# A fitted model's guesses for possibly hypothetical materials (not first-principles results)

ML-r2SCAN meta-GGA run on intermetallic ScPd5 in Pnn2, no. 34 finished: ħω_p = 4.1 eV
ML-r2SCAN meta-GGA run on Mg3Sc2Mn3Si2Rh5 in P-1, no. 2 finished: ħω_p = 2.0 eV
ML-r2SCAN meta-GGA run on strontium manganese nickel arsenide Sr2MnNi4As3 in P-4m2, no. 115 finished: ħω_p = 2.7 eV
ML-r2SCAN meta-GGA run on lanthanum gallium arsenide La5Ga2As in I4/mcm, no. 140 finished: ħω_p = 1.9 eV
ML-r2SCAN meta-GGA run on intermetallic YSn3Ga2 in Pmc21, no. 26 finished: ħω_p = 4.1 eV
ML-r2SCAN meta-GGA run on intermetallic Yb2Pt2Pb in P4/mbm, no. 127 finished: ħω_p = 3.3 eV
ML-r2SCAN+rVV10 run on Ba12AlAg3Bi9P2 in Pm, no. 6 finished: ħω_p = 1.2 eV
ML-r2SCAN, from the Fermi surface run on Fe3Ag13 in P4/mmm finished: mean intraband plasma frequency = 5.7 eV
ML-r2SCAN meta-GGA run on GaTe (gallium(II) telluride) in Fm-3m, no. 225 finished: ħω_p = 7.7 eV
ML-r2SCAN meta-GGA run on intermetallic BaMgRuGa2 in Amm2, no. 38 finished: ħω_p = 2.9 eV
ML-r2SCAN meta-GGA run on strontium tin germanide Sr2SnGe in P21/m, no. 11 finished: ħω_p = 2.3 eV
ML-r2SCAN meta-GGA run on intermetallic Ba2Sr2Zn2Au in Cmmm, no. 65 finished: ħω_p = 2.8 eV
ML-r2SCAN+rVV10 run on Y2IrNiN in P4/mmm finished: ħω_p = 4.0 eV
ML-r2SCAN meta-GGA run on ScFe2Al4 in I4/mmm finished: ħω_p = 3.2 eV
ML-r2SCAN meta-GGA run on Zr2NbV3FePd2Au2 in C2/m, no. 12 finished: ħω_p = 2.2 eV
ML-r2SCAN meta-GGA run on Fe5Ru2SiB2 in Pm finished: ħω_p = 2.7 eV